A fitted model's guesses for real and hypothetical materials (not first-principles results)

- glassy Sc2O3-SiO2-Al2O3-Y2O3 (31.6 mol% Sc2O3, 15.8 mol% Al2O3 and 3 mol% Y2O3, balance SiO2): ML-DFT (r2SCAN) (remark: a learned potential made the glass) formation energy -3.3 eV atom⁻¹
- glassy Si0.67Y0.3Al0.03O1.27N0.38: ML-DFT (r2SCAN) (remark: a learned potential made the glass) formation energy -2.7 eV atom⁻¹
- glassy La2O3-doped SiO2 (3.6 mol% La2O3): ML-DFT (r2SCAN) (remark: a learned potential made the glass) formation energy -3.0 eV atom⁻¹
- amorphous Al50La45Ta5 oxide: ML-DFT (r2SCAN) (remark: a learned potential made the glass) formation energy -3.4 eV atom⁻¹